According to ML-r2SCAN meta-GGA, monoclinic Sr₂₄Cu₄NiAg₂Pd₂ (space group C2/m, #12) has a formation energy of -0.09 eV per atom.
According to ML-r2SCAN meta-GGA, monoclinic Sr₄NiMo₃N₉ (space group P2/m, #10) has a formation energy of -0.85 eV per atom.
At the ML-r2SCAN meta-GGA level, orthorhombic ZrTa₂Ga (space group Cmcm, #63) shows a formation energy of -0.29 eV per atom.
At the ML-r²SCAN+rVV10 level, La2PBr2 (space group Cm) shows a formation energy of -2.04 eV per atom.